Values estimated by a neural network

ML-r2SCAN run on AlIn2AsP2O12 [I222] finished: highest polar longitudinal frequency = 1178 cm-1
ML-r²SCAN+rVV10 run on BiYTe3 [Cmcm] finished: isochoric specific heat at 298 K = 0.18 J/(g K)
ML-r2SCAN run on CaRh2GeGa [P4/nmm] finished: mean interband ε2 from 800 to 2500 nm = 42
ML-r²SCAN+rVV10 run on Ca6AgAs5 [C2/m] finished: elastic constant (C66) = 26 GPa
ML-r2SCAN run on Li2ZnS2 [Ibam] finished: electron Frohlich coupling = 1.4
ML-r2SCAN run on Rb4SiO4 [P42/n] finished: electron polaron binding = 130 meV
ML-r²SCAN+rVV10 run on cubic ZrO2(110)/cubic ZrO2(111) finished: interface dipole = -1.0 eV
ML-r2SCAN run on aluminate sodalite Sr4Al6O12Se finished: vibrational free energy (600 K) = -47 meV/atom